# Neural-network predictions

We ran ML-r2SCAN meta-GGA on the yttrium bismuth oxide Y3BiO7 (P-1) and found that its clamped-ion dielectric permittivity ε(∞) is 4.44.